Surrogate-model predictions (not first-principles results).

Cu with N in solid solution (900 K) by ML-r²SCAN => free energy change per solute atom on segregation from the bulk to grain boundaries -0.56 eV
BaSr14Mn3Te7S11 (11-1) surface (No. 9), from the bulk band edges by ML-HSE06 => ionization potential (IP) 4.77 eV
Ba3(BO3)P (P63/mmc), Be on B's site, in the growth that favours it most by ML-r2SCAN with HSE06 band edges (remark: further charges may be stable) => formation energy with the Fermi level at midgap 0.13 eV
cadmium(II) fluoride (CdF2) (No. 10) by ML-r2SCAN, quasi-harmonic to first order => average linear CTE at 300 K (r2SCAN) 14.3 ppm/K